Surrogate-model predictions

- P63/mmc YSF(0001) on P63/mmc WS2(0001): ML-r2SCAN+rVV10 W_sep 0.23 J/m^2
- trigonal Ti6O (0001)/hexagonal AuSn (0001) interface: ML-r2SCAN+rVV10 W_sep 3.6 J/m^2